Cr on B's site in CsKNaBP2 (P4/nmm) was studied in ML-r²SCAN, against HSE06's band edges, where its deepest defect level measured from the nearest band edge equals 0.9 eV.
A Ba_Se center in BaAs₄Se₇ (P-3m1, trigonal) was studied in ML-r²SCAN+rVV10, against HSE06's band edges, where its deepest defect level measured from the nearest band edge equals 0.28 eV.
Within ML-r²SCAN, against HSE06's band edges, a Hᵢ center in Sr₃Ga₃Ge₂SbO₁₄ (P321, trigonal) is found to have a deepest defect level measured from the nearest band edge of 0.8 eV.
A Tl_Pb center in Pb₂BiTaO₆ (R3, rhombohedral) was studied in ML-r²SCAN, against HSE06's band edges, where its deepest defect level measured from the nearest band edge equals 0.8 eV.
Within ML-r²SCAN+rVV10, against HSE06's band edges, a Siᵢ center in PrTeI (Pmmn, orthorhombic) (remark: 4f levels left out) is found to have a deepest defect level measured from the nearest band edge of 1.0 eV.
Vanadium on the gallium site in GaAs (F-43m, cubic) was studied in ML-r²SCAN, against HSE06's band edges, where its deepest defect level measured from the nearest band edge equals 0.31 eV.
A V_O center in K₆ScTlO₆ (P-1, triclinic) was studied in ML-r²SCAN, against HSE06's band edges, where its deepest defect level measured from the nearest band edge equals 1.3 eV.
A Fᵢ center in LaTaO₄ (P2₁/c, monoclinic) was studied in ML-r²SCAN, against HSE06's band edges, where its deepest defect level measured from the nearest band edge equals 1.7 eV.
Within ML-r²SCAN+rVV10, against HSE06's band edges, a Bᵢ center in ordered Mg₀.₂₅Cd₀.₇₅S (P-43m, cubic) is found to have a deepest defect level measured from the nearest band edge of 1.1 eV.
A Hᵢ center in CdTe (F-43m, cubic) was studied in ML-r²SCAN, against HSE06's band edges, where its deepest defect level measured from the nearest band edge equals 0.43 eV.
Within ML-r²SCAN, against HSE06's band edges, an Oᵢ center in GaTaO₄ (Pbcn, orthorhombic) is found to have a deepest defect level measured from the nearest band edge of 1.8 eV.
Within ML-r²SCAN, against HSE06's band edges, a Hᵢ center in MgGaON (Pca2₁, orthorhombic) is found to have a deepest defect level measured from the nearest band edge of 0.5 eV.
Within ML-r²SCAN, against HSE06's band edges, a Ba_In center in ordered In₀.₅Al₀.₅N (Pna2₁, orthorhombic) is found to have a deepest defect level measured from the nearest band edge of 1.1 eV.
Interstitial Co in Ag3PS4 (Pmn21) was studied in ML-r²SCAN, against HSE06's band edges, where its deepest defect level measured from the nearest band edge equals 0.9 eV.
A Nᵢ center in Mg₂GeO₄ (P4₁22, tetragonal) was studied in ML-r²SCAN, against HSE06's band edges, where its deepest defect level measured from the nearest band edge equals 2.3 eV.
Within ML-r²SCAN+rVV10, against HSE06's band edges, a P_S center in HgZn₂Be₂S₅ (P2/c, monoclinic) is found to have a deepest defect level measured from the nearest band edge of 1.0 eV.
Ni on Sb's site in In4Al4SbAs7 (P1) was studied in ML-r²SCAN, against HSE06's band edges, where its deepest defect level measured from the nearest band edge equals 0.45 eV.
Within ML-r²SCAN, against HSE06's band edges, a Bi_Se center in ZnBe₂Se₃ (Cc, monoclinic) is found to have a deepest defect level measured from the nearest band edge of 1.6 eV.
Interstitial P in Rb2CaCdI6 (P21/c) was studied in ML-r²SCAN+rVV10, against HSE06's band edges, where its deepest defect level measured from the nearest band edge equals 1.6 eV.
An Ir_Si center in ordered Ge₀.₇₅Si₀.₂₅ (P-4m2, tetragonal) was studied in ML-r²SCAN, against HSE06's band edges, where its deepest defect level measured from the nearest band edge equals 0.35 eV.
A V_Fr center in FrCrO₃H (P-6, hexagonal) was studied in ML-r²SCAN, against HSE06's band edges, where its deepest defect level measured from the nearest band edge equals 1.3 eV.
Within ML-r²SCAN, against HSE06's band edges, a Coᵢ center in PbMg₁₁Te₁₂ (P3m1, trigonal) is found to have a deepest defect level measured from the nearest band edge of 0.6 eV.
Within ML-r²SCAN, against HSE06's band edges, a Hᵢ center in SrPbSIF (P4/nmm, tetragonal) is found to have a deepest defect level measured from the nearest band edge of 0.9 eV.
A Si_N center in Ta₃Zn₆GaSb₂N₁₂ (P-1, triclinic) was studied in ML-r²SCAN, against HSE06's band edges, where its deepest defect level measured from the nearest band edge equals 1.0 eV.